Predictions of a model fitted to DFT.

| Compound | Space group | Theory | Remark | Maximum zone-center phonon frequency (no LO-TO splitting) [cm^-1] |
|---|---|---|---|---|
| monoclinic TiCrYCaO6 | Pc, no. 7 | ML-r2SCAN+U | without LO-TO splitting | 758 |
| spinel CdDy2S4 | - | ML-r2SCAN+rVV10 | without LO-TO splitting | 335 |
| hexagonal Cr4NiCuSe8 | P-6m2, no. 187 | ML-r2SCAN | without LO-TO splitting | 286 |
| monoclinic ZrScSrN3 | C2/c, no. 15 | ML-r2SCANh | without LO-TO splitting | 745 |